Estimates for ideal, clean interfaces

{"formula": "Pm-3m YPt3 (100) on a P63/mmc YSF (10-10) substrate", "xc": "ML-r2SCAN+rVV10", "remark": "this method failed a lab check: work of separation", "work of separation [J/m²]": 1.54}
{"formula": "P-6m2 WN (10-10) on an I4/mcm Co2B (110) substrate", "xc": "ML-r2SCAN+rVV10", "work of separation [J/m²]": 3.66}
{"formula": "R-3m CaCN2 (01-12) on a Fd-3m C (111) substrate", "xc": "ML-r2SCAN+rVV10", "work of separation [J/m²]": 1.47}
{"formula": "P-62m Pt2Ge (10-11) on a Fm-3m Rb2O (110) substrate", "xc": "ML-r2SCAN+rVV10", "remark": "this method failed a lab check: work of separation", "work of separation [J/m²]": 1.47}
{"formula": "Fm-3m NbC (100) on an I4/mmm Mn2Au (103) substrate", "xc": "ML-r2SCAN+rVV10", "work of separation [J/m²]": 2.46}
{"formula": "R-3m NaTmS2(10-14) on Fddd Ag2SO4(011)", "xc": "ML-r2SCAN+rVV10", "work of separation [J/m²]": 1.05}
{"formula": "Fd-3m LuIr2 (100) on a Pm-3m Fe4N (100) substrate", "xc": "ML-r2SCAN+rVV10", "work of separation [J/m²]": 5.08}
{"formula": "F-43m BP (100) on a Fm-3m CeO2 (111) substrate", "xc": "ML-r2SCAN+rVV10", "work of separation [J/m²]": 2.62}
{"formula": "F-43m BN (110) on a R-3c LaAlO3 (11-20) substrate", "xc": "ML-r2SCAN+rVV10", "work of separation [J/m²]": 2.05}
{"formula": "P63/mmc Hf (10-11) on a Fm-3m Rh (111) substrate", "xc": "ML-r2SCAN+rVV10", "work of separation [J/m²]": 5.58}
{"formula": "Pm-3m NdZn (100) on a P-62m Pd2Si (11-21) substrate", "xc": "ML-r2SCAN+rVV10", "work of separation [J/m²]": 2.76}
{"formula": "P4132 Mo3Al2C (100) on an I4/mcm W5Si3 (100) substrate", "xc": "ML-r2SCAN+rVV10", "work of separation [J/m²]": 3.57}